Surrogate-model predictions for known or invented materials (not simulated directly):

Compound; Space group; Theory; 400–700 nm absorption cross section per volume of a sphere in water in the small-particle limit [μm²/μm³]
Hf2NiB6; P6/mmm, #191; ML-DFT-r2SCAN; 14.5